Predictions of a model fitted to DFT for real and hypothetical materials (not simulated directly):

With ML-r²SCAN, we obtain for Ca3AuGe3 in C2/m an optical reflectivity R at 450 nm of 47 %.
Calculations on the In0.4375Ga0.5625As0.25P0.75/In0.5625Al0.4375As heterojunction, coherently strained to (110)-oriented Cd0.125Mg0.875Se with ML-HSE06 + SOC yield a predicted Eg(In0.5625Al0.4375As) of 1.2 eV.
Calculations on La3Sc2C6 in I4/mmm with ML-r²SCAN yield an ε2^inter(1.5 eV) of 13.
With ML-r²SCAN, we obtain for CrCo2AlC in P4/mmm an ε2^inter(2 eV) of 17.
With ML-r2SCAN+U, we obtain for K7Fe11O20 in C2/m a maximum on-site magnetic moment of 3.9 Bohr magnetons.
Calculations on C24H24CuN6O8Hf2 in P-1 with ML-r2SCAN+rVV10 yield a 11 component of the elastic stiffness tensor in Voigt notation of 30 GPa.
With ML-r²SCAN, we obtain for PdNiAl in P-3m1 a reflectance at the dip of 44 %.
With ML-r²SCAN, we obtain for La2Cu3Al4Ga in P-4m2 a maximum Drude plasma frequency of 4.9 eV.
With ML-r2SCAN + SOC, we obtain for AgBi5S8 in F-43m a spin splitting of the conduction band of 83 meV.
Calculations on Sr4CrTaO8 in Cmmm with ML-r2SCAN+U yield a gap to the next-higher conduction band in the same spin channel of 0.2 eV.
Calculations on C32H22Cl2O6MnS4 in Cc with ML-r2SCAN+rVV10 yield a cohesion energy of 5.1 eV/atom.
With ML-r2SCAN+rVV10, we obtain for ytterbium oxide chloride (YbOCl) in R-3m a vibrational free energy at 50 K of 47 meV/atom.